Estimates for ideal, clean interfaces

formula; functional; remark; work of separation [J/m²]
In2Ge2O7(010) on top of ZrS2(0001); ML-estimated r²SCAN+rVV10; -; 0.4
TlInS2(0001) on top of BaMg2As2(0001); ML-estimated r²SCAN+rVV10; -; 0.3
BaAl2O4(0001) on top of ZnTiO3(0001); ML-estimated r²SCAN+rVV10; -; 2.4
Pm-3m LaSn3(111) on P63/mmc Mo2GaC(0001); ML-estimated r²SCAN+rVV10; -; 3.4
ThRh3(111) on top of HoHg(110); ML-estimated r²SCAN+rVV10; -; 3.1
Cmcm CaAg(010) on I4/mmm Sr3Ti2O7(001); ML-estimated r²SCAN+rVV10; this method failed a lab check: work of separation; 1.1
RbAu(110) on top of CoCr2O4(110); ML-estimated r²SCAN+rVV10; -; 1.3
I4/mmm In(110) on P213 RhSi(100); ML-estimated r²SCAN+rVV10; -; 1.8
FeCo(110) on top of Bi2Al4O9(010); ML-estimated r²SCAN+rVV10; this method failed a lab check: work of separation; 0.6
LaVO4(001) on top of YOF(0001); ML-estimated r²SCAN+rVV10; -; 0.8
LuIr2(111) on top of HfW2(111); ML-estimated r²SCAN+rVV10; -; 6.8
CoPt(100) on top of Sr3BiN(110); ML-estimated r²SCAN+rVV10; this method failed a lab check: work of separation; 1.6
TaP(101) on top of MgAu(111); ML-estimated r²SCAN+rVV10; -; 2.2
Cu3Ge(001) on top of Mo2N(001); ML-estimated r²SCAN+rVV10; -; 2.7
Ag(110) on top of AlAsO4(01-12); ML-estimated r²SCAN+rVV10; this method failed a lab check: work of separation; 1.3
C2/m Gd3BiO3(100) on F-43m ZnS(100); ML-estimated r²SCAN+rVV10; -; 1.1